Neural-network predictions for real and hypothetical materials (not first-principles results)

Calculations on Rb2CoMoP2O10 (Pm) with ML-r2SCAN+U yield a first-order pressure coefficient of the electronic gap of -8 meV/GPa.